Task: estimate the ML-r²SCAN+rVV10 result for C13H10BrCl5O8 [P1].
Answer: hole mass 11.6 m₀

Q: What does ML-r²SCAN+rVV10 give for VRb2SeS2 [C2/m]?
A: The hole mass is 5.3 m₀.

Task: estimate the ML-r²SCAN+U result for CoPtTeO6 [P42nm].
Answer: hole mass 8.5 m₀

Q: What does ML-r²SCAN+rVV10 give for H24C19N4O5 [Pmn21]?
A: The hole mass is 8.9 m₀.

Q: What does ML-r2SCAN give for FeScZr2Y2O10 [P3m1]?
A: The hole mass is 4.5 m₀.

Task: estimate the ML-r2SCAN result for In3Cr4Al3Se15 [P1].
Answer: hole mass 2.63 m₀

Q: What does ML-r2SCAN give for ScClF6 [Cmcm]?
A: The hole mass is 6.5 m₀.

Q: What does ML-r2SCAN give for Ca12Ge3Te10O5 [R3m]?
A: The hole mass is 0.81 m₀.

Task: estimate the ML-r2SCAN result for SnHf2O5 [Pmmn].
Answer: hole mass 1.23 m₀

Task: estimate the ML-r²SCAN+U result for BaCu3Sn4O12 [Im-3].
Answer: hole mass 6.0 m₀

Q: What does ML-r2SCAN give for Ta5KO13 [Pbcm]?
A: The hole mass is 5.6 m₀.

Q: What does ML-r2SCAN give for NpNa3O4 [Cmmm]?
A: The hole mass is 15.5 m₀.

Q: What does ML-r²SCAN+rVV10 give for Ba4H9BiNO3 [P21/c]?
A: The hole mass is 1.74 m₀.

Q: What does ML-r²SCAN+U give for yttrium heptatantalate (YTa7O19) [P-6c2]?
A: The hole mass is 5.5 m₀.

Task: estimate the ML-r2SCAN result for antiperovskite Li3HTe.
Answer: hole mass 0.60 m₀

Q: What does ML-r²SCAN+rVV10 give for Co2Ti2Ag2S11 [Pnma]?
A: The hole mass is 1.10 m₀.